These notes report only estimates from a machine-learned model of what the named methods would give, not calculations or measurements. Some random noise has been added.

ML-DFT-r2SCAN predicts the interfacial segregation energy for antimony at a site normally held by Si placed at the BaSi6-on-Si (100) interface (remark: an idealized interface) to be -1.6 eV.
System: the boron interstitial placed at the RhSb-on-Si (100) interface (remark: an idealized interface); functional: ML-DFT-r2SCAN; segregation energy (best interface site versus semiconductor bulk, negative values favour pile-up): -2.95 eV.
Next is indium on the Ge sublattice at the buried interface of Ti5Si3-covered Ge (100) (remark: an idealized interface), where ML-DFT-r2SCAN puts the dopant segregation energy (positive if the dopant prefers the semiconductor interior to every interface site) at -1.1 eV.
The value we adopt for the ML-DFT-r2SCAN solute segregation energy (energy with the dopant at its preferred interface site less that with it in the semiconductor) of an interface between CaBi2 (relaxed from COD 7226121) and Si (100) containing an interstitial scandium atom (remark: an idealized interface) is about -1.9 eV.
The value we adopt for the ML-DFT-r2SCAN interfacial dopant segregation energy of a single aluminum atom replacing Si sitting between the Yb film and the Si (110) surface (remark: an idealized interface) is about -1.39 eV.
ML-DFT-r2SCAN puts the interface segregation energy (referenced to the dopant inside the semiconductor, negative if the best interface site attracts it) for a substitutional indium atom sitting between the Cu (fcc) film and the SiGe (110) surface (remark: an idealized interface) at -0.6 eV.
The table lists the ML-DFT-r2SCAN segregation energy per atom (most stable interface position minus a position inside the semiconductor) for zinc substituting for Si at the interface between Y and Si (111) (remark: an idealized interface) as -1.75 eV.
We consider a substitutional beryllium atom at the interface of Ge (100) with an overlayer of CaSi (remark: an idealized interface), for which the ML-DFT-r2SCAN best-site segregation energy (interface minus semiconductor interior) is about -1.32 eV.
For phosphorus substituting for Si at the interface between Zr and Si (111) (remark: an idealized interface), the segregation energy (dopant energy at the best interface site minus that inside the semiconductor) expected from ML-DFT-r2SCAN is -1.45 eV.
Next is one silver atom in an interstitial position at the interface of MoIr3 on SiGe (100) (remark: an idealized interface), where ML-DFT-r2SCAN puts the segregation energy (dopant energy at the best interface site minus that inside the semiconductor) at -2.3 eV.
For the a-La0.9Ga0.1O1.5/SiGe (100) interface with interstitial nitrogen (remark: an idealized interface; a learned potential made the glass), the energy of segregation (dopant at the optimal interface site minus dopant in the semiconductor) at the ML-DFT-r2SCAN level of theory is -1.64 eV.
The ML-DFT-r2SCAN prediction for the bulk-to-interface segregation energy of an interstitial ruthenium atom at the Si (111) face beneath a layer of CuZn (relaxed from COD 9008814) (remark: an idealized interface) is -1.5 eV.
